Estimates, from a fitted model

Columns: ML-estimated static dielectric constant ε(0); ML-estimated total thermal conductivity [W/(cm K)]
Y3C6N11 8 0.068
Sr2Hf(SiO4)2 11 0.0195
Ca4YGd3O10 20 0.0156
Sr2Mg0.9Zn0.1WO6 19 0.0324
SrLi2Ta2Te7 26 0.0063
BaRb2P2O7 8.0 0.0115
Cs2K3ZrBr9 7.5 0.00399
Be0.5Zn0.5O 8 0.198
LaBa2PO6 18 0.0189
AlS (aluminium monosulfide) (R3m, no. 160) 9 0.125
SrTl6Sn2Te6As4 38 0.00400
PbTi0.2Sn0.8O3 130 0.0179
C0.99N0.01 5.6 11.3
Co0.09Mg0.91O 10 0.097
Hf0.6Y0.4O1.943 25 0.0248
CaTe0.18Ti0.82O3 160 0.0183
Na0.05Li13.95Cr2N8O 11 0.0458
SrZnBr4 7.4 0.0066
CrCa5O8 13 0.0311
Sr1.6Ba0.4YNbCe0.016O6.032 33 0.0203
Y3Se2NO 16 0.0295
Y3O3N 19 0.0417
BaZrP2O8 (P2/c, no. 13) 11 0.0266
Te0.29Se0.71 19 0.0135